ML estimates for known or invented materials (not calculations).

Q: What does ML-r2SCAN+rVV10 give for TiAl(101) on a Ti2N(111) substrate (remark: this method failed a lab check)?
A: The work of separation W_sep is 3.1 J/m2.

Task: estimate the ML-r2SCAN+rVV10 result for Ce(001) on an α-cristobalite-structured SiO2(101) substrate (remark: this method failed a lab check).
Answer: work of separation W_sep 0.4 J/m2

Task: estimate the ML-r2SCAN+rVV10 result for Cu(111) on Sr-ended SrZrO3(010) (orthorhombic perovskite structure) (remark: this method failed a lab check).
Answer: work of separation W_sep 0.9 J/m2

Task: estimate the ML-r2SCAN+rVV10 result for Pb(111) on a Ga-terminated Ti2GaC(0001) substrate (remark: this method failed a lab check).
Answer: work of separation W_sep 1.3 J/m2

Task: estimate the ML-r2SCAN+rVV10 result for Os(0001) on a Ti2N(110) substrate (remark: this method failed a lab check).
Answer: work of separation W_sep 4.2 J/m2

Task: estimate the ML-r2SCAN+rVV10 result for Rh(111) on a NiSi(011) substrate (remark: this method failed a lab check).
Answer: work of separation W_sep 4.3 J/m2

Q: What does ML-r2SCAN+rVV10 give for Ga(010) on NbB(111) (CrB structure) (remark: this method failed a lab check)?
A: The work of separation W_sep is 2.8 J/m2.

Task: estimate the ML-r2SCAN+rVV10 result for NiAl(110) on a Pd-terminated PdCoO2(0001) substrate (remark: this method failed a lab check).
Answer: work of separation W_sep 4.8 J/m2

Task: estimate the ML-r2SCAN+rVV10 result for Ag(001) on an Al-terminated Nb2AlC(0001) substrate (remark: this method failed a lab check).
Answer: work of separation W_sep 2.7 J/m2

Task: estimate the ML-r2SCAN+rVV10 result for Au(001) on a LaPO4(001) substrate (remark: this method failed a lab check).
Answer: work of separation W_sep 0.6 J/m2

Q: What does ML-r2SCAN+rVV10 give for Sn(100) on an IrO2(101) substrate (remark: this method failed a lab check)?
A: The work of separation W_sep is 2.0 J/m2.

Task: estimate the ML-r2SCAN+rVV10 result for TiAl(101) on a NaF(001) substrate (remark: this method failed a lab check).
Answer: work of separation W_sep 0.4 J/m2